Formula	Symmetry	System	Theory	Remark	Result
KBa2HgSF10	Ama2	-	ML-r2SCAN	-	electron effective mass 5.8 m_e
orthorhombic CoGe2 (110)/trigonal HfSe2 (0001) interface	-	-	ML-r2SCAN+rVV10 with HSE06 band edges	this method failed a lab check	electron barrier 0.20 eV
Be1 O4 S1	No. 63	(0 6 1) surface plane, from the bulk band edges	ML-HSE06	-	ionization potential 10.08 eV
RhO2 on Si(111), with segregated Al	-	-	ML-r2SCAN with HSE06 band edges	this method failed a lab check	electron barrier 0.57 eV
Cr1 F6 Fr2 Tl1	No. 225	-	ML-HSE06	-	estimated band gap 5.45 eV
Ir1 O5 Sb2	No. 14	(0 0 1) surface plane	ML-r2SCAN+rVV10	-	work function 4.66 eV
Pm-3m CuAu3(111) on Pm-3m KHgF3(100)	-	-	ML-r2SCAN+rVV10	this method failed a lab check	work of separation 1.30 J/m²
Zr2ScVW2O14	C2/m	-	ML-r2SCAN	-	electron effective mass 1.87 m_e